Surrogate-model predictions

ML-estimated HSE06 run on β-SiC, nearest-neighbor V_C–Te_Si pair (remark: shallow levels aren't counted) finished: transition level below conduction band (+4/+2) = 1.91 eV
ML-HSE06 run on m-HfO2, nearest-neighbor Fe_i–Ti_Hf pair (remark: shallow levels aren't counted) finished: transition level above valence band (+4/+3) = 0.94 eV